Estimates, from a fitted model

# ML-estimated band gap [eV]
Sr0.21Sn0.79S is 1.33
Ag0.98Na0.02GaTe2 is 1.30
Mg0.18Zn2.82P2 is 1.44
Br2.25Cl0.75P is 3.69
Ba0.96Sr0.04Be2As2 is 0.94
ErBrO2 is 3.50
P2Te2Se is 1.17
C3O6K8 is 4.18
Lu0.8Er0.2VO4 [I4_1/amd, #141] is 3.70
K2Fe0.92Ca0.08C4O4 is 2.98
CsYbO2 is 4.24
CsAsPdS4 is 1.69
Rb1.5Na0.5TiGe3O9 is 3.79
Sn0.8Si0.2 is 0.34
CeO3Y is 3.00
SrNaF3 is 10.41
Li2H1.8Cs0.2SeO5 is 5.47
RbDy3SiS7 is 2.89
Al0.26In0.74P is 2.01
Tb4Si2Se1.8S1.2O7 is 3.14
RbTb7S11 is 2.28
Mn(NCO)2 is 4.59
KNbTe2O7 is 3.70
AlV4Se8 is 0.18
Ge0.236Sn0.2896Zr0.4344Mn0.04Te is 0.39
B6Ce2S4Se9 is 2.02
TaNdSe4 is 0.84
Sr5ZnTe6 is 2.60
Ca0.9Sn0.1Se is 2.99
Ba3Se4 is 1.75
ordered MgSn0.5Ge0.5P2 [I-4, #82] is 1.97
NaCdSb is 0.50